Surrogate-model predictions

Q: What does ML-predicted r²SCAN+rVV10 give for a film of Ni3Se2(01-12) (R32) on HfO2(100) (P42/nmc) (remark: this method failed a lab check: work of separation)?
A: The work of separation (WoS) is 0.39 J/m2.

Q: What does ML-predicted r²SCAN+rVV10 give for a film of YRh2(111) (Fd-3m) on Co2MnSi(111) (Fm-3m)?
A: The work of separation (WoS) is 3.7 J/m2.